Estimates for ideal, clean interfaces

surrogate r2SCAN+rVV10 run on cubic V3Sn (100)/hexagonal Be (0001) interface finished: W_sep = 2.88 J m-2
surrogate r2SCAN+rVV10 run on Pm-3m TmTl(110) on Pnma NiSi(001) finished: W_sep = 2.61 J m-2
surrogate r2SCAN+rVV10 run on 413 MAX phase AlTi4N3 (0001)/trigonal GeO2 (10-11) interface (remark: this method failed a lab check: work of separation) finished: W_sep = 3.45 J m-2
surrogate r2SCAN+rVV10 run on CsCl-type LiTl (100)/rutile RuO2 (100) interface finished: W_sep = 2.51 J m-2
surrogate r2SCAN+rVV10 run on orthorhombic BaPdS2 (110)/tetragonal ZnSiAs2 (101) interface finished: W_sep = 0.51 J m-2
surrogate r2SCAN+rVV10 run on trigonal Pr2O2S (0001)/monoclinic Ga2O3 (100) interface finished: W_sep = 0.87 J m-2
surrogate r2SCAN+rVV10 run on P6/mmm YB2(10-11) on I4/mmm OsAl2(001) (remark: this method failed a lab check: work of separation) finished: W_sep = 2.52 J m-2
surrogate r2SCAN+rVV10 run on α-Ti2Se (100)/cubic TiN (100) interface finished: W_sep = 1.82 J m-2
surrogate r2SCAN+rVV10 run on cubic MgPd (111)/cubic TaN (100) interface finished: W_sep = 2.03 J m-2
surrogate r2SCAN+rVV10 run on P-6m2 TaN(10-10) on Fd-3m Pd13Te3(100) finished: W_sep = 1.76 J m-2
surrogate r2SCAN+rVV10 run on C49 ZrSi2 (001)/orthorhombic CuTe (001) interface finished: W_sep = 0.61 J m-2
surrogate r2SCAN+rVV10 run on hexagonal Ti (0001)/tetragonal Mo2B (101) interface finished: W_sep = 5.23 J m-2
surrogate r2SCAN+rVV10 run on tetragonal Zr3Te (100)/tetragonal Cu2ZnGeSe4 (001) interface (remark: this method failed a lab check: work of separation) finished: W_sep = 2.01 J m-2
surrogate r2SCAN+rVV10 run on hexagonal Cd (0001)/tetragonal CuGaSe2 (101) interface (remark: this method failed a lab check: work of separation) finished: W_sep = 0.62 J m-2
surrogate r2SCAN+rVV10 run on trigonal Ta2C (0001)/tetragonal WSi2 (101) interface finished: W_sep = 4.71 J m-2
surrogate r2SCAN+rVV10 run on cubic Cu3Au (110)/cubic Yb (100) interface finished: W_sep = 2.63 J m-2